Estimated by a model fitted to DFT

surrogate r2SCAN+rVV10 run on C2/m Pt3Si(11-1) on Fd-3m LaPt2(111) finished: work of separation per unit area = 3.65 J/m^2
surrogate r2SCAN+rVV10 run on Mo (110)/γ-LiAlO2-structured LiAlO₂ (100) (remark: this method failed a lab check: a work of adhesion's change between two substrates) finished: interface separation energy = 1.17 J/m^2
surrogate r2SCAN+rVV10 run on TiIr₃ (110) [Pm-3m] on top of Ta₅B₆ (010) [Cmmm] finished: work of separation per unit area = 5.83 J/m^2
surrogate r2SCAN+rVV10 run on Ti (10-11) [P6₃/mmc] on top of Sr₂Sn (001) [Pnma] (remark: this method failed a lab check: work of separation) finished: work of separation per unit area = 1.74 J/m^2
surrogate r2SCAN+rVV10 run on PdTe₂ (0001) [P-3m1] on top of BaS₃ (101) [P-42₁m] (remark: this method failed a lab check: work of separation) finished: work of separation per unit area = 0.38 J/m^2
surrogate r2SCAN+rVV10 run on Fm-3m Rh2P(111) on Pbcn Mo2C(101) finished: work of separation per unit area = 3.85 J/m^2
surrogate r2SCAN+rVV10 run on Ni (111)/TiAl-terminated antiperovskite-structured Ti₃AlN (001) (remark: this method has passed no lab check, and failed one on pairs that react) finished: interface separation energy = 4.18 J/m^2
surrogate r2SCAN+rVV10 run on Pnma TiB(101) on P63/mmc Cd(0001) finished: work of separation per unit area = 2.64 J/m^2
surrogate r2SCAN+rVV10 run on TaB (111) [Cmcm] on top of Ta₃AlC₂ (0001) [P6₃/mmc] finished: work of separation per unit area = 5.6 J/m^2
surrogate r2SCAN+rVV10 run on Re (0001)/scheelite-structured PbWO₄ (001) (remark: this method failed a lab check: a work of adhesion's change between two substrates) finished: interface separation energy = 1.03 J/m^2
surrogate r2SCAN+rVV10 run on R-3m Sb2Te2Se(0001) on R-3m KNdS2(0001) finished: work of separation per unit area = 0.28 J/m^2
surrogate r2SCAN+rVV10 run on I4/mmm OsAl2(001) on Fm-3m Cs2PtCl6(100) finished: work of separation per unit area = 0.29 J/m^2